CaMg7Co12Si3Ge12 (Pm) | ML-r2SCAN meta-GGA | absorption of a small sphere in water (400 to 700 nm) 15.4 μm²/μm³
YIr4B2 (P4_2/mnm) | ML-r2SCAN meta-GGA | absorption of a small sphere in water (400 to 700 nm) 10.9 μm²/μm³
Sc2CoRu3Si4 (P-4m2) | ML-r2SCAN meta-GGA | absorption of a small sphere in water (400 to 700 nm) 16.4 μm²/μm³
LuNi4B4 (P42/nmc) | ML-r2SCAN meta-GGA | absorption of a small sphere in water (400 to 700 nm) 17.9 μm²/μm³
PdAgZnIn (F-43m) | ML-r2SCAN meta-GGA | absorption of a small sphere in water (400 to 700 nm) 27.5 μm²/μm³
Hf2Ir3Pt3 (Pmmm) | ML-r2SCAN meta-GGA | absorption of a small sphere in water (400 to 700 nm) 7.89 μm²/μm³
WSn4Pd3 (I4/mmm) | ML-r2SCAN meta-GGA | absorption of a small sphere in water (400 to 700 nm) 13.3 μm²/μm³
SnLaSb (F-43m) | ML-r2SCAN meta-GGA | absorption of a small sphere in water (400 to 700 nm) 15.3 μm²/μm³
In3Ga2Sn2 (C2/m) | ML-r2SCAN meta-GGA | absorption of a small sphere in water (400 to 700 nm) 5.59 μm²/μm³
CaPt5Si2 (Immm) | ML-r2SCAN meta-GGA | absorption of a small sphere in water (400 to 700 nm) 16.6 μm²/μm³
Sr3MnO (Pm-3m) | ML-r²SCAN+rVV10 | absorption of a small sphere in water (400 to 700 nm) 26.9 μm²/μm³
SrMg5Sc12Si3Sn3 (Cmcm) | ML-r2SCAN meta-GGA | absorption of a small sphere in water (400 to 700 nm) 18.4 μm²/μm³
Ti3Cu2Al4 (C2/m) | ML-r2SCAN meta-GGA | absorption of a small sphere in water (400 to 700 nm) 15.1 μm²/μm³
Sr2YGa6Ge (Pmma) | ML-r2SCAN meta-GGA | absorption of a small sphere in water (400 to 700 nm) 12.9 μm²/μm³
V2MoSb (P4/mmm) | ML-r2SCAN meta-GGA | absorption of a small sphere in water (400 to 700 nm) 9.4 μm²/μm³
FePtAu (Pnma) | ML-r2SCAN meta-GGA | absorption of a small sphere in water (400 to 700 nm) 14.3 μm²/μm³